According to ML-DFT-r2SCAN, ZrFe6Sn6 (P6/mmm) has a lowest plasma frequency of 1.40 eV. At the ML-DFT-r2SCAN level, Y3Ni2IrRe3 (P-62m) shows a lowest plasma frequency of 2.53 eV. At the ML-DFT-r2SCAN level, LaPt4Sn6 (I-42m) shows a lowest plasma frequency of 2.58 eV. According to ML-DFT-r2SCAN, Hf3Mn8Ga (Cm) has a lowest plasma frequency of 1.14 eV. At the ML-DFT-r2SCAN level, monoclinic Ba₃Pd₄Ga₇ (C2/m) shows a lowest plasma frequency of 2.30 eV. According to ML-DFT-r2SCAN, tetragonal ZrHfFeRu (P4mm) has a lowest plasma frequency of 3.36 eV. According to ML-DFT-r2SCAN, triclinic Na₂Lu₂Ta₅Te₃S₁₂ (P1̄) has a lowest plasma frequency of 0.37 eV. According to ML-r2SCAN+rVV10, monoclinic FrCuCrTe₂Se (P2₁/m) has a lowest plasma frequency of 0.39 eV. At the ML-DFT-r2SCAN level, triclinic Pd₆AuC₃ (P1) shows a lowest plasma frequency of 2.71 eV. According to ML-DFT-r2SCAN, tetragonal Au₁₅ZnAl₄ (P4/mmm) has a lowest plasma frequency of 6.98 eV. According to ML-DFT-r2SCAN, orthorhombic MoCo₂Sn (Cmcm) has a lowest plasma frequency of 1.95 eV. According to ML-DFT-r2SCAN, monoclinic Hf₄CSe₅ (C2/m) has a lowest plasma frequency of 1.65 eV. At the ML-DFT-r2SCAN level, HfCr2Ru5B2 (Cmmm) shows a lowest plasma frequency of 1.45 eV. According to ML-DFT-r2SCAN, ZrTiRh6 (P63/mmc) has a lowest plasma frequency of 4.67 eV. According to ML-DFT-r2SCAN, monoclinic Sn₆AgFe (C2/m) has a lowest plasma frequency of 2.93 eV. At the ML-DFT-r2SCAN level, triclinic Zn₄₉Fe₈Sn₄ (P1̄) shows a lowest plasma frequency of 2.75 eV.